Surrogate-model predictions for known or invented materials

When the (001) surface of Cu5Si in C2/m is calculated with ML-RPBE, the energy of adsorption of CO (GGA-RPBE) is -0.3 eV. When amorphous iron-antimony-boron (79 at.% Fe, 12 at.% Sb and 9 at.% B) is calculated with ML-r2SCAN (remark: a learned potential made the glass), the energy of formation is 0.1 eV per atom. When Pt(001) bonded to CaF2(110) (fluorite structure) is calculated with ML-r2SCAN+rVV10 (remark: this method failed a lab check), the work of separation is 0.6 J/m². When the (001) surface of AgCl (silver chloride) in P4/nmm is calculated with ML-r2SCAN+rVV10, the VBM depth below vacuum is 6.3 eV. We ran ML-r2SCAN on the (001) surface of Pt5ScP in P4/mmm and found that its energy of hydrogen adsorption with the regularized-restored SCAN (r²SCAN) functional is -0.6 eV. When CdHf2O6Sr in Cmcm is calculated with ML-r2SCAN, the electron effective mass is 0.4 m_e. When Fm-3m Au(111) on P3121 BaZnO2(10-10) is calculated with ML-r2SCAN+rVV10 (remark: this method failed a lab check), the work of separation is 1.1 J/m². When BaMg2TlZn2 in Imma is calculated with ML-r2SCAN, the intrinsic resistivity at 300 K is 35 μΩ cm. We ran ML-RPBE on the (102) surface of Au3InLaPd5 in P4/nmm and found that its RPBE ΔE_ads(*H) is -0.3 eV. We ran an ML model of a dielectric-dependent hybrid + spin-orbit coupling on a NaNbO3/BiScO3 heterostructure (substrate: SrTiO3(001)) (remark: this method failed a lab check) and found that its CBO (second layer relative to the first layer) is 1.1 eV. When an InxGa1−xSb (x = 0.125)/GaSb heterostructure (substrate: InP(001)) is calculated with ML-HSE06 + spin-orbit coupling (remark: this method failed a lab check), the CBO (second layer relative to the first layer) is 0.1 eV. When S5SrZn4 in Immm is calculated with ML-r2SCAN, the formation energy is -1.1 eV per atom. We ran ML-r2SCAN+rVV10 on the W2P2O7F2 bilayer (remark: this method failed a lab check) and found that its work of separation is 0.33 J/m². When Sn(100) bonded to NaCl(110) (rock salt structure) is calculated with ML-r2SCAN+rVV10 with HSE06 band edges, the n-type barrier height is 3.0 eV. When Al(110)/ZrS3 monolayer is calculated with ML-r2SCAN+rVV10 with HSE06 band edges (remark: this method failed a lab check), the n-type barrier height is 0.1 eV. We ran ML-HSE06 + spin-orbit coupling on a CdSe1−xTex (x = 0.875)/MgTe heterostructure (substrate: CdTe(110)) (remark: this method failed a lab check) and found that its CBO (second layer relative to the first layer) is 1.1 eV. When Al5In2Ga2Sb9 in P2/m is calculated with ML-r2SCAN+rVV10, the hole effective mass mp* is 0.3 m_e. We ran ML-r2SCAN on the ZnO(000-1)–Ti4P3 interface and found that its interfacial energy per unit area (γ_int) is -2.1 J/m². When Fm-3m SrSe(100) on Fm-3m CoO(100) is calculated with ML-r2SCAN+rVV10 (remark: this method failed a lab check), the work of separation is 0.7 J/m². We ran ML-r2SCAN on the (10-10) surface of AgGeHo in P-62m and found that its work function is 3.7 eV. When At2La2Pb in R3m (temperature: 300) is calculated with ML-r2SCAN+rVV10, the Tr(κL)/3 of the isotopically pure material at room temperature (BTE, r2SCAN functional) is 1.9 W/(m·K). When LaMgIn2Ag12 in P3 is calculated with ML-PBEsol, the estimated band-gap energy is 0.0 eV. We ran ML-r2SCAN on Cd3Pt on amorphous ZrO2 (remark: a learned potential made the glass) and found that its unrelaxed Wad is 0.7 J/m². We ran ML-r2SCAN+rVV10 on C4H4ILiO5 in P21/c and found that its electron effective mass is 5 m_e. We ran ML-r2SCAN+U and HSE06 on FeLu2O6Pm in R-3 and found that its static εr is 23. When Ge3Ir2Tb3 in Cmcm is calculated with ML-r2SCAN, the modulus of rigidity (G) is 59 GPa. When In0.75Ga0.25As/In0.25Al0.4375Ga0.3125As on GaAs0.5Sb0.5(110) is calculated with ML-HSE06 + spin-orbit coupling (remark: this method failed a lab check), the VBO (first layer relative to the second layer) is 0.3 eV. We ran ML-r2SCAN on Ni2PtSi3Zn3 in Cmc21 and found that its formation energy is -0.3 eV per atom. We ran ML-PBEsol + spin-orbit coupling on GeLa4Te3 in Cmmm and found that its intrinsic resistivity at 300 K is 30 μΩ cm. When amorphous Ta52Zn25Si23 oxynitride with 23% N is calculated with ML-HSE06 (remark: a learned potential made the glass), the estimated electronic gap counting tail states is 3.6 eV. When an AlxGa1−xN (x = 0.125)/In0.125Al0.25Ga0.625N heterostructure (substrate: GaN(0001)) is calculated with ML-HSE06 + spin-orbit coupling (remark: this method failed a lab check), the CBO (second layer relative to the first layer) is -0.2 eV. When CaN7ScSi4 in P63mc is calculated with ML-r2SCAN, the electron effective mass is 0.9 m_e.